Predictions of a model fitted to DFT (not simulated directly):

At the ML-r2SCAN meta-GGA level, tetragonal ZrNbGe [I4/mmm] shows an intraband plasma frequency of 4.16 eV. At the ML-r2SCAN meta-GGA level, rhombohedral Ni3Ga2As2 [R3m] shows a Drude plasma frequency calculated with r2SCAN of 4.58 eV. According to ML-r2SCAN meta-GGA, Be8P2IrPtRh4 [P-42m] has an intraband plasma frequency of 4.63 eV. According to ML-r2SCAN meta-GGA, rhombohedral SrLa2Co [R-3m] has an intraband plasma frequency of 2.79 eV. According to ML-r2SCAN meta-GGA, tetragonal Ir2Cu3 [P4/nmm] has an intraband plasma frequency of 5.17 eV. At the ML-r2SCAN meta-GGA level, monoclinic CuFe3Al [P2_1/c] shows an intraband plasma frequency of 4.95 eV. At the ML-r2SCAN meta-GGA level, Ti4Ta3 [P21/m] shows an intraband plasma frequency of 2.98 eV. According to ML-r2SCAN meta-GGA, monoclinic Zr6C3Se2S [C2/m] has an intraband plasma frequency of 3.07 eV. According to ML-r2SCAN meta-GGA, trigonal Sm2Pt3Zn [P-3m1] has an intraband plasma frequency of 3.90 eV. According to ML-r2SCAN meta-GGA, monoclinic Sn2IrPt3O8 [P2_1/m] has an intraband plasma frequency of 2.71 eV. At the ML-r2SCAN meta-GGA level, Hf4Mn2AgRu [P-1] shows an intraband plasma frequency of 2.81 eV. At the ML-r²SCAN, from the Fermi surface level, Pa3Tc2RhHf3 [C2/m] shows a direction-averaged plasma frequency of 2.69 eV. At the ML-r2SCAN meta-GGA level, tetragonal FeZn4 [I4/m] shows an intraband plasma frequency of 4.36 eV. According to ML-r2SCAN meta-GGA, rhombohedral Pd3PtAg3 [R-3] has an intraband plasma frequency of 3.90 eV. According to ML-r2SCAN meta-GGA, trigonal NiRhCu [P3m1] has an intraband plasma frequency of 5.76 eV. At the ML-r2SCAN meta-GGA level, tetragonal Sr5Si6Ag7Ge3Rh3 [I4mm] shows an intraband plasma frequency of 3.97 eV. At the ML-r2SCAN meta-GGA level, Yb3Rh3Al8 [Cmc21] shows an intraband plasma frequency of 2.55 eV. According to ML-r2SCAN meta-GGA, tetragonal ScFeCrSi2 [I-4m2] has an intraband plasma frequency of 2.88 eV. At the ML-r2SCAN meta-GGA level, tetragonal Sr3Zn2Pt [P4/mmm] shows an intraband plasma frequency of 4.54 eV. At the ML-r2SCAN meta-GGA level, Ti2VAuC [P4/mmm] shows an intraband plasma frequency of 2.42 eV. According to ML-r2SCAN meta-GGA, orthorhombic Ca6OSr [Amm2] has an intraband plasma frequency of 2.67 eV. According to ML-r2SCAN meta-GGA, monoclinic Rb5Ba2 [C2/c] has an intraband plasma frequency of 1.67 eV. According to ML-r2SCAN meta-GGA, La3IrFe2 [P-31m] has an intraband plasma frequency of 2.00 eV. At the ML-r2SCAN meta-GGA level, HfZr6Nb [Amm2] shows an intraband plasma frequency of 3.24 eV.